These calculated values have been blurred a little, so none is exact.

Using approximate HSE06 hybrid DFT, we find that the 3D migration energy barrier Em for Zn-vacancy-assisted migration of Zn-site Ti in zinc selenide (net charge 0) is about 1.36 eV.
The approximate r2SCAN meta-GGA prediction for the Em along [0 1 0] of H interstitial migration in θ-alumina (singly negative) is 1.5 eV.
Checked the approximate HSE06 hybrid DFT Em along [0 1 0] for Ta interstitial migration in β-gallium oxide (net charge +5) (remark: In r2SCAN a form with the displaced host atom further from the guest, or the host further rearranged, lies up to 0.3 eV below the lowest compact form; The r2SCAN search in 240 sites also met a path whose top is at only about 1.6 eV) and got about 1.34 eV.
The Em along [0 1 0] that approximate r2SCAN meta-GGA assigns to Ta interstitial migration in β-gallium oxide (net charge +5) (remark: In r2SCAN a form with the displaced host atom further from the guest, or the host further rearranged, lies up to 0.3 eV below the lowest compact form; The r2SCAN search in 240 sites also met a path whose top is at only about 1.6 eV) is 1.46 eV.
Approximate HSE06 hybrid DFT migration energy in the (0 0 1) plane for Fe interstitial migration in gallium nitride (singly positive, unpaired electrons: 3): about 0.64 eV.
In the case of F interstitial migration in ordered zinc-blende SiGe (singly positive) (remark: At the lowest form or the saddle a carrier is only weakly bound, and spreads over much of the supercell), the 3D migration energy barrier Em from approximate HSE06 hybrid DFT is about 1.14 eV.
Evaluating the 3D migration energy barrier Em for B interstitial migration in gallium antimonide (singly positive) with approximate r2SCAN meta-GGA gives 0.77 eV.
Approximate r2SCAN meta-GGA | Pd migration by the vacancy mechanism in Ag (Fm-3m, fcc, on Ag's site, paired with a vacancy of Ag) | 3D migration energy barrier Em | about 1.13 eV
For Ga-vacancy-assisted migration of Ga-site Si in gallium antimonide (doubly negative), the 3D migration energy barrier Em at the approximate HSE06 hybrid DFT level of theory is about 1.9 eV.
System: Ca interstitial migration in anatase titanium dioxide (doubly positive); functional: approximate r2SCAN meta-GGA; 3D migration energy barrier Em: about 0.62 eV.
The approximate HSE06 hybrid DFT functional places the migration energy in the (1 0 0) plane for O-vacancy-assisted migration of O-site S in monoclinic hafnium oxide (net charge 0) at 2.91 eV.
This section concerns As interstitial migration in zinc telluride (singly negative), whose 3D migration energy barrier Em in approximate HSE06 hybrid DFT is 0.48 eV.
